crystal  space group  system  theory  remark  result
monoclinic CaInGa2Si2Au9  C2/m  -  ML-DFT (r2SCAN)  -  mean linear thermal expansion at 300 K 16.0 ppm/K
trigonal Yb7ThGa21Ag3  P-3m1  -  ML-DFT (r2SCAN)  -  shear modulus 45.5 GPa
a-Hf0.62Ta0.38O1.409N0.521  -  -  ML-r2SCAN+rVV10  a learned potential made the glass  density 9.49 g/cm³
Ni2Ge on Ga2AsSb(001)  -  -  ML-DFT (r2SCAN)  -  interface energy 0.88 J/m²
monoclinic K5BiMo4O16  C2/c  substitutional Nb on the Mo site, in the growth environment that most promotes this defect  ML-r2SCAN with HSE06 band edges  further charges may be stable  formation energy with Fermi level in mid gap 1.64 eV
triclinic ordered Cs0.5K0.5MgF3  P-1  -  ML-DFT (r2SCAN)  -  mean electron effective mass 0.51 electron masses
K4NaCd2HgF12  Im-3m  -  ML-DFT (r2SCAN)  -  estimated band gap 0.00 eV
P42/mnm RuO2(100) deposited on P-3m1 SrZn2As2(0001), lattice match 2  -  -  ML-r2SCAN+rVV10 with HSE06 band edges  this method failed a lab check  electron barrier 1.02 eV